Estimates for ideal, clean interfaces

- C2/m CuAl(10-1) on P42/mmc PtS(110): ML-predicted r²SCAN+rVV10 (remark: this method failed a lab check: work of separation) work of separation 2.79 J/m2
- marcasite-type nickel diantimonide (010) covered by tetragonal Ta3B2(100): ML-predicted r²SCAN+rVV10 work of separation 2.89 J/m2
- cubic HfPdSn(100) covered by cubic TiW(100) [bcc (100)]: ML-predicted r²SCAN+rVV10 (remark: this method failed a lab check: work of separation) work of separation 3.12 J/m2
- rutile ruthenium dioxide (110) covered by Chevrel-phase Mo3Te4(10-11): ML-predicted r²SCAN+rVV10 work of separation 0.86 J/m2
- Pm-3m ScPt3(110) on Fm-3m Al(110): ML-predicted r²SCAN+rVV10 work of separation 5.59 J/m2
- CsCl-type SmRh(100) covered by perovskite Ti3AlC(100): ML-predicted r²SCAN+rVV10 work of separation 4.16 J/m2
- tetragonal magnesium fluoride (101) covered by tetragonal titanium diantimonide (112): ML-predicted r²SCAN+rVV10 (remark: this method failed a lab check: work of separation) work of separation 0.61 J/m2
- stannite silver zinc tin sulfide (110) covered by tetragonal Sr3Ti2O7(001): ML-predicted r²SCAN+rVV10 work of separation 0.55 J/m2
- I4/mmm WSi2(001) on Fm-3m NiO(100): ML-predicted r²SCAN+rVV10 (remark: this method failed a lab check: work of separation) work of separation 1.4 J/m2
- tetragonal Ta4N5(100) covered by fcc silver(110): ML-predicted r²SCAN+rVV10 work of separation 1.65 J/m2
- C2/c SrGa4O7(100) on Pnnm RuAs2(010): ML-predicted r²SCAN+rVV10 work of separation 1.58 J/m2
- tetragonal V8N(110) covered by cubic LaMg(100): ML-predicted r²SCAN+rVV10 work of separation 2.71 J/m2
- hexagonal SrIn2P2(0001) covered by α-MoGe2(001): ML-predicted r²SCAN+rVV10 (remark: this method failed a lab check: work of separation) work of separation 1.99 J/m2
- orthorhombic strontium zirconate (001) covered by cubic MgRh2O4(110): ML-predicted r²SCAN+rVV10 work of separation 2.88 J/m2
- rhombohedral Sb2Te2Se(0001) covered by CsCl-type HoHg(100): ML-predicted r²SCAN+rVV10 (remark: this method failed a lab check: work of separation) work of separation 2.26 J/m2
- tetragonal diiron boride (001) covered by cubic tantalum carbide (100): ML-predicted r²SCAN+rVV10 work of separation 3.72 J/m2